Output of a DFT surrogate for possibly hypothetical materials.

- amorphous Y53Al28Si14Ti5 oxide: ML-r²SCAN (remark: a learned potential made the glass) energy of formation per atom -3.46 eV/atom
- La5ON4 [Immm], (011) surface: ML-r²SCAN r2SCAN-calculated nitrogen adsorption energy ΔE_N -0.47 eV